# Neural-network predictions (not simulated directly)

compound	space group	method	remark	result
single-layer ZrS$_2$/Mo (111) interface	-	ML-r²SCAN+rVV10 with HSE06 band edges	this method failed a lab check	Φ$_{Bn}$ 0.5 eV
SmTiO3	Pnma	ML-r²SCAN+U and HSE06	-	high-frequency dielectric constant ε$_∞$ 4.8
Ba4Mg2In3Ag3	P-1	ML-r²SCAN	-	plasma energy ħω_p 2.3 eV
orthorhombic Pd$_3$Sn	Pnma	ML-PBEsol	-	electrical resistivity at 300 K 18 μΩ-cm